# Neural-network predictions for real and hypothetical materials

According to ML-r2SCAN+rVV10, C3HCl2NS in P21/c has a m<sub>h</sub> of 5 m₀. At the ML-HSE06 level, SrV5Ag8HO16 in C2/c shows an optical dielectric constant of 4.7. According to ML-r2SCAN+U and HSE06, Si<sub>2</sub>O(AsO<sub>3</sub>) in R32 has an optical dielectric constant of 2.8. According to ML-r2SCAN+rVV10, MnPaP<sub>2</sub>N<sub>6</sub>(001) in C2/c has an E<sub>vac</sub> − E<sub>VBM</sub> of 5.2 eV. At the ML-r²SCAN level, amorphous La8Se92 (remark: a learned potential made the glass) shows a DC dielectric constant of 11. According to ML-BEEF-vdW, on RPBE's structures, Ti<sub>2</sub>GaSi(101) in P4/mmm has a BEEF-vdW-computed energy of adsorption for CO of -1.6 eV. At the ML-r²SCAN level, Rb2SnSi3O9 in P3m1 (remark: without LO-TO splitting) shows a top zone-centre optical mode of 1140 cm-1. At the ML model of a dielectric-dependent hybrid + spin-orbit coupling level, BaSnO3/BaZr0.75Hf0.25O3 on LaYO3(001) (remark: this method failed a lab check) shows a band offset CBM(second layer) − CBM(first layer) of 2.7 eV. According to ML-DD-RSH-CAM, a Se vacancy in UCa2Rb2Se6 in C2/m, no. 12 (remark: further charges may be stable) has a charge-state transition level (0/−) referenced to the VBM of 2.5 eV. At the ML-r2SCAN+rVV10 level, TlIn<sub>5</sub>S<sub>6</sub> in P2<sub>1</sub>/m shows a κ<sub>L</sub> (avg., isotopically pure, 300 K, r2SCAN-BTE) of 0.7 W m-1 K-1. At the ML-r2SCAN+rVV10 level, AuSn (10-10) (P6<sub>3</sub>/mmc) on a NbO<sub>2</sub> (100) (I4<sub>1</sub>/a) substrate (remark: this method failed a lab check) shows a work per unit area to separate the interface into two free surfaces of 0.7 J/m^2. According to ML-r²SCAN, Pd<sub>3</sub>CuAl(021) in P2<sub>1</sub>2<sub>1</sub>2<sub>1</sub> has a work function Φ of 4.7 eV. According to ML-r2SCAN+rVV10, the (213) surface of Ag2BiF2 in I4/mmm has a surface formation energy of 0.6 J/m^2. According to ML-r²SCAN, Rb<sub>3</sub>Ba<sub>3</sub>Sc<sub>3</sub>PbF<sub>22</sub> in P4/mbm has a G-modulus of 24 GPa. At the ML-r²SCAN level, Sr<sub>2</sub>Ca<sub>2</sub>Zn<sub>3</sub>F<sub>14</sub> in Cmm2 shows a m<sub>h</sub> of 6 m₀. According to ML-r2SCAN+rVV10, amorphous zinc indium oxide (Zn<sub>0.81</sub>In<sub>0.19</sub>O<sub>1.095</sub>) (remark: a learned potential made the glass) has an E of 94 GPa. According to ML-r2SCAN on a learned potential's paths, cadmium diffusion via vacancies in Y<sub>6</sub>Cd<sub>16</sub>N in Im-3m (path: the easiest) has a migration barrier of 0.3 eV. According to ML-HSE06, NaBiO2(SeO4)·H2O in P21/c has a predicted energy band gap of 4.8 eV. According to ML-r2SCAN with HSE06 band edges, a V<sub>K</sub> center in K<sub>2</sub>NaAl<sub>2</sub>Ni<sub>3</sub>O<sub>9</sub> in P-1 (defect formation energy minimized over growth conditions) (remark: further charges may be stable) has an E<sub>form</sub> (E<sub>F</sub> at midgap) of 1.0 eV. At the ML-r²SCAN level, TiC in contact with CdZnTe<sub>2</sub> (110) shows a specific interface energy γ<sub>i</sub> of 0.9 J/m^2. According to ML-r2SCAN+rVV10, Ba<sub>4</sub>Sb<sub>2</sub>O (001) (I4/mmm) on a BeF<sub>2</sub> (10-10) (P3<sub>1</sub>21) substrate (remark: this method failed a lab check) has a work per unit area to separate the interface into two free surfaces of 0.9 J/m^2. According to ML-r2SCAN+rVV10, Rb<sub>2</sub>KSbS<sub>4</sub> in P-1 has a predicted energy band gap of 2.6 eV. According to ML-r²SCAN, TlInF<sub>6</sub> in R-3 has an ε(0) of 7. According to ML-r2SCAN with hybrid band edges, a La<sub>0.7</sub>Be<sub>0.3</sub>O<sub>1.35</sub>/GaN stack (remark: a learned potential made the glass; this method failed a lab check) has a band offset CBM(insulator) − CBM(semiconductor) of 1.8 eV.